Estimates, from a fitted model

# ML-estimated electron affinity χ [eV]
ScSi3As5 = 4.24
Sr0.95Ba0.05Te = 2.44
germanium(II) oxide (GeO) = 3.72
MoH6 = 2.59
H8C2BrAuN4Cl2 = 3.66
Yb2Te3 = 3.91
RuS1.91Se0.05 (Pa-3) = 4.51
Cu1.746Ag0.054S = 3.72